Estimates, from a fitted model

Table. ML-estimated enthalpy of formation [eV per atom].
Li6Cu(SO5)2 | -2.04
HIO$_{4}$ | -0.31
Hf2Ge3 | -0.63
SmEuZrCl10 | -2.35
Ho5Cd24 | -0.26
YGa2FeNi2 | -0.48
TmMn2 | -0.14
RhPd$_{2}$ | 0.04
Cu$_{2}$Se$_{5}$ | -0.08
AgSe | -0.10
BaSi$_{5}$ | -0.23
Yb$_{2}$Sc | -0.04
Re$_{6}$Cd$_{2}$CaAs$_{2}$P$_{14}$ | -0.37
Pt2Ge | -0.39
SrBa$_{2}$F$_{6}$ | -4.19
Zn13Si4 | 0.01
Zr$_{5}$B$_{6}$ (Cmmm) | -0.91
GdGeO$_{4}$ | -2.81
Nb$_{5}$I | -0.16
Te$_{9}$As$_{8}$ | -0.05
FeCd$_{2}$ | 0.12
AlSi2 | 0.03
AlS$_{2}$ | -1.06
La4Cu3 | -0.19
SnAl$_{2}$O$_{4}$H$_{2}$ | -2.14
ZnLi$_{2}$O$_{2}$ | -1.98
Ca5K3Ir2F21 | -3.22
WCl$_{4}$ | -0.94
YPt5 | -0.58
N$_{3}$Pt | 0.63
Al$_{4}$Sr$_{3}$Cl$_{6}$O$_{24}$ | -1.36
Mn$_{17}$Ce$_{2}$ | -0.08